Estimates, from a fitted model

Each compound, then its ML-estimated enthalpy of formation [eV/atom]
Ra3Ca3HfF16 = -4.18
K2UF8 = -3.36
USi (uranium monosilicide) = -0.44
U0.7Ti2.3O6 = -3.38
U3As2 = -0.83
NOPa = -2.92
NaUSe3 = -1.35
AmBrS = -2.13
Ba3U3O14 = -3.36
Rb3Th2H3N2F8 = -2.77
Th5Si3 = -0.72
PuH10Pt18 = -0.12
AmN2 [Fm-3m] = -1.06
Ra2BaF6 = -4.08
Th5P3 = -1.27
UTi2I6 [C2/m] = -1.05